Values estimated by a neural network for real and hypothetical materials (not first-principles results)

At the ML-HSE06 with spin–orbit coupling level, the InAlAs (In content 68.75%)–GaAsSb (Sb content 68.75%) heterointerface (substrate: GaAs(110)) (remark: this method failed a lab check) shows a conduction band offset (second layer relative to the first layer) of 0.24 eV.

According to ML-r2SCAN+D3, a-Ga14Se53Si33 (remark: a learned potential made the glass) has a predicted electronic gap not counting tail states of 1.93 eV.

At the ML-r2SCAN+rVV10 with HSE06 band edges level, P4/nmm LaOCl(001) on F-43m AlP(110), fit 2 shows a valence band offset (film relative to the substrate) of -2.16 eV.

At the ML-DFT (r2SCAN) level, lithium in tantalum at 800 K shows a ΔG_seg at grain boundaries of -0.89 eV.

According to ML-DFT (r2SCAN), CrNi6Rh in Pm-3m, cubic has an intraband plasma frequency of 4.70 eV.

According to ML-RPBE, the (301) surface of Ti2Ga in I4/mmm has an OOH adsorption energy using the revised PBE functional of Hammer, Hansen and Nørskov of 1.77 eV.

According to ML-r2SCAN+rVV10, Fe16Ga8AsN23 in P2, monoclinic has a shear modulus of 76 GPa.

According to ML-DFT (r2SCAN), HfPdPb in F-43m, cubic (temperature: 300) has a directionally averaged lattice thermal conductivity κ_l at 300 K for a monoisotopic composition (Peierls–Boltzmann equation, r2SCAN) of 11.1 W m-1 K-1.

According to ML-DFT (r2SCAN), Al7Rh (211) in Fm-3m, cubic has a surface energy per unit area of 1.08 J m-2.

According to ML-DFT (r2SCAN), a-AlHfYOxNy (Al:Hf:Y = 52:29:19, O:N = 50:50) (remark: a learned potential made the glass) has a dielectric constant κ (static) of 15.9.

According to ML-r2SCAN+rVV10 with HSE06 band edges, tristrontium silicate (101) on a NaHoS2(10-14) substrate, lattice match 2 (remark: 4f levels left out) has a valence band offset (film relative to the substrate) of -1.08 eV.

According to ML-r2SCAN with HSE06's shift, a-Te0.86Nb0.14O2.07 (remark: a learned potential made the glass; this method failed a lab check) has a predicted Tauc gap energy E_T of 3.54 eV.

At the ML-DFT (r2SCAN) level, the (40-1) surface of Ti8Sn2Bi in C2/m shows a work function Φ of 3.92 eV.

According to ML-r2SCAN with HSE06 band edges, a substitutional tellurium impurity at the strontium site (Te_Sr) in Sr3Ta6Si4O26 in P-62m, hexagonal (in the growth limit that most favours this defect) (remark: further charges may be stable) has a defect formation energy with E_F halfway between the VBM and CBM of 0.86 eV.

At the ML-DFT (r2SCAN) level, the (10-11) surface of PuOs3B2 in P6/mmm shows a surface energy per unit area of 2.59 J m-2.

According to ML-DFT (r2SCAN), YPd2Sn4 (100) in Pnma, orthorhombic has a r²SCAN adsorption energy of H2O of -0.83 eV.